# A fitted model's guesses for possibly hypothetical materials

| crystal | functional | remark | electron barrier [eV] |
|---|---|---|---|
| a-Ti0.6In0.4O1.8–ML WSe2 interface | ML-r2SCAN with hybrid band edges | a learned potential made the glass; this method failed a lab check | -0.06 |
| a-Zr0.7Sc0.3O1.85–GaN interface | ML-r2SCAN with hybrid band edges | a learned potential made the glass; this method failed a lab check | 1.43 |
| a-Hf0.6Ta0.4O1.34N0.57–Ge interface | ML-r2SCAN with hybrid band edges | a learned potential made the glass; this method failed a lab check | 1.46 |
| a-AlTaO4–4H-SiC interface | ML-r2SCAN with hybrid band edges | a learned potential made the glass; this method failed a lab check | 0.57 |
| a-Ga0.6Sc0.4O1.5–InGaAs2 interface | ML-r2SCAN with hybrid band edges | a learned potential made the glass; this method failed a lab check | 1.68 |
| a-Al0.8Sr0.2S1.4–4H-SiC interface | ML-r2SCAN with hybrid band edges | a learned potential made the glass; this method failed a lab check | 0.91 |
| a-Ba0.7Sc0.3O1.15–InAs interface | ML-r2SCAN with hybrid band edges | a learned potential made the glass; this method failed a lab check | 2.80 |
| a-Nb0.6Sc0.4O1.8N0.2–ML MoSe2 interface | ML-r2SCAN with hybrid band edges | a learned potential made the glass; this method failed a lab check | 0.43 |
| a-AlPO4–AlGaAs2 interface | ML-r2SCAN with hybrid band edges | a learned potential made the glass; this method failed a lab check | 2.78 |
| amorphous Si0.7Zr0.3O2 on InP | ML-r2SCAN with hybrid band edges | a learned potential made the glass; this method failed a lab check | 3.67 |
| amorphous ScNdO3 on 4H-SiC | ML-r2SCAN with hybrid band edges | a learned potential made the glass; this method failed a lab check; 4f levels left out | 0.22 |
| amorphous Sr0.8Cu0.2O1 on GaN | ML-r2SCAN with hybrid band edges | a learned potential made the glass; this method failed a lab check | 0.97 |